Estimates, from a fitted model

Columns: ML-estimated enthalpy of formation from the elements [eV/atom]; ML-estimated modulus of compression [gigapascals]; ML-estimated highest phonon frequency [cm^-1]
Ga₂Mn₃O₁₂Zr₃: -2.89 170 767
Cs2Se: -1.32 14 102
Rh7As2: -0.29 220 270
Cu1.996Li0.004O2: -0.79 120 578
O5Rb2 [Pnma]: -0.83 18 1200
GaN0.9P0.1: -0.67 180 691
Br₆Cs₂KTm: -2.19 15 199
Mg₂Ru: -0.10 90 340
MgNNa: -0.54 75 505
Hf₃LiNbO₁₅Si₃: -3.30 130 1087
CdHO2 [Pmn21]: -1.08 61 2659
BiIS0.55Se0.45: -0.38 24 268
F₉GdK₃Tl: -3.14 39 499
BaH₂O₅S: -1.99 41 2652
Cl₆SbSc: -1.64 13 362
KBi₀.₉₅Sb₀.₀₅Cl₄ [P2₁/c]: -1.45 17 273
Fe₂O₀.₆₈₂₅S₀.₂₂₇₅: -0.63 130 559
Cl₃Fe₃O₇Si₂: -2.05 45 1003
SSe2 [P-3m1]: 0.01 14 344
BaCl₆Pd: -1.47 27 353
Zr2FeNi: -0.33 130 235
Br₂Cd₃Te₂: -0.72 24 191
Cd₃Er₂S₆: -1.46 62 324
AgBi₄Br₁₃: -0.69 17 188